Estimates, from a fitted model

Columns: ML-estimated band-gap energy [eV]; ML-estimated incompressibility [GPa]; ML-estimated α_L [10⁻⁶/K]
Ca1.8Sr0.2PN3 = 3.79 121 9.3
Ba9Sc2C4Br8 = 0.94 31.6 17.0
As0.1N0.9 = 4.44 8.2 31.4
SrSeS3 = 2.29 31.7 17.3
V2H10Te0.16Se1.84O13 = 2.92 29.4 21.6
MnS1.9Se0.1 = 1.89 63 14.5
B0.16TePb0.84 = 0.63 30.2 19.6
Cd0.92Hg0.08Se = 1.41 52 3.6
K2SiLa4O9 = 5.29 91 13.1
Tl0.9In0.8Sn0.1Se2 = 1.72 24.3 11.1
AgAlSnO4 = 2.95 125 6.0
Rb0.16Cs0.84PbI3 (Pnma) = 1.89 12.1 33.8
Y0.7In0.3V2BiO8 = 2.57 99 6.5
Ag0.98Cu0.02AuF6 = 1.72 23.6 24.3
Hg0.1Cd0.9Te = 1.11 40.6 4.9
Sr2HoTaO6 = 4.62 147 7.9
CsTaMoO6 = 3.25 70 9.5
Cs2AgScI6 (Fm-3m) = 2.65 16.5 28.7
Mn2.47O4Zn0.53 = 2.10 181 8.6
Cs3BiP3Se9 (P21/c) = 1.69 14.7 26.3
Nd1.96Ho0.04Hf2O7 (Fd-3m) = 5.01 173 8.6
RbFeI3 = 2.38 14.3 29.8
Na3.5Ag0.5FeO4 = 1.26 54 19.7
K2Pr4Ni2PdO11 = 1.59 118 12.1